Machine-learning estimates, not calculations

[ML-r2SCAN+rVV10] cubic HfRu (110)/tetragonal ScPO4 (110) stack (remark: this method failed a lab check: work of separation): work of separation = 1.36 J/m²
[ML-r2SCAN+rVV10] orthorhombic Ag3Sn (100)/cubic Cr (110) stack: work of separation = 2.89 J/m²
[ML-r2SCAN+rVV10] Na(110) on Bi2O3(010) (bismite structure) (remark: this method failed a lab check: a work of adhesion's change between two substrates): work of separation = 0.61 J/m²
[ML-r2SCAN+rVV10] rhombohedral LaCuO3 (10-14)/hexagonal YSi2 (10-11) stack: work of separation = 3.34 J/m²
[ML-r2SCAN+rVV10] P63/mmc Zn(10-10) on R-3m As(0001): work of separation = 0.58 J/m²
[ML-r2SCAN+rVV10] cubic Al (100)/cubic Bi12GeO20 (100) stack (remark: this method failed a lab check: work of separation): work of separation = 1.57 J/m²
[ML-r2SCAN+rVV10] hexagonal Tc (10-11)/tetragonal Sr2TiO4 (001) stack (remark: this method failed a lab check: work of separation): work of separation = 1.31 J/m²
[ML-r2SCAN+rVV10] cubic LiF (100)/cubic CuI (100) stack: work of separation = 0.18 J/m²
[ML-r2SCAN+rVV10] Pm-3n Nb3Ge(110) on P3221 SiO2(10-10) (remark: this method failed a lab check: work of separation): work of separation = 3.19 J/m²
[ML-r2SCAN+rVV10] C2/c Pd5B2(201) on Pnma Ru4Si3(010): work of separation = 3.56 J/m²
[ML-r2SCAN+rVV10] P6222 NbSi2(10-10) on Cmce KO(110) (remark: this method failed a lab check: work of separation): work of separation = 1.87 J/m²
[ML-r2SCAN+rVV10] P4/nmm BaHfN2(001) on F-43m GaSb(110): work of separation = 0.45 J/m²
[ML-r2SCAN+rVV10] Ta(110) on TiO2(001) (anatase structure) (remark: this method failed a lab check: a work of adhesion's change between two substrates): work of separation = 2.7 J/m²
[ML-r2SCAN+rVV10] I4/m Ti4O5(001) on Fm-3m NaH(100) (remark: this method failed a lab check: work of separation): work of separation = 1.23 J/m²
[ML-r2SCAN+rVV10] hexagonal Er (10-11)/hexagonal ScB2 (11-20) stack: work of separation = 3.41 J/m²
[ML-r2SCAN+rVV10] cubic RuAl (100)/cubic HfO2 (110) stack (remark: this method failed a lab check: work of separation): work of separation = 2.11 J/m²